Learned estimates of DFT results.

With ML-r2SCAN, we obtain for Pr2Ga6Cu9Si2 [I-42m, No. 121] an imaginary part of the interband dielectric function at 5 eV of 8.25.